Rough figures, taken from calculations and perturbed at random

{"formula": "baddeleyite-type HfO2", "case": "N(i) defect", "xc": "approximate hybrid DFT (HSE06)", "remark": "N_i can rearrange into a lower defect", "(+1/0) level relative to the valence band maximum [eV]": 2.1}